Neural-network predictions for possibly hypothetical materials (not first-principles results).

[ML-DFT-HSE06] Mg4RuO5 (C2/m, monoclinic), (11-2) surface, from the bulk band edges: IP = 3.77 eV
[ML-r2SCAN+rVV10 with HSE06 band edges] rhombohedral InSe(0001)/rhombohedral RbDyS2(10-14) (remark: 4f levels left out): VBM of the film relative to the substrate = -0.31 eV
[ML-r2SCAN+rVV10] InSnSe (Pbca, orthorhombic), (001) surface: IP = 5.08 eV
[ML-r2SCAN+rVV10] K2SrO2 (Ibam, orthorhombic), (121) surface: surface energy γ = 0.52 J m⁻²
[ML-r2SCAN+rVV10] cubic CdS(110) grown on tetragonal NbTe4(100) (remark: this method failed a lab check): work of separation per unit area = 0.33 J m⁻²
[an ML model of a dielectric-dependent hybrid with spin–orbit coupling] β-AlxIn1−xGaO3 (x = 0.5)–β-AlInxGa1−xO3 (x = 0.5) heterointerface, strained to β-Al0.5Ga1.5O3 (010) (remark: this method failed a lab check): VBM of the first layer relative to the second layer = 0.26 eV
[ML-DFT-r2SCAN] YNi6Ge5 (Cmmm, orthorhombic): formation energy per atom = -0.34 eV per atom
[ML-r2SCAN+rVV10] Pd(110) contact to MoS2 monolayer: work of separation without relaxation = 1.66 J m⁻²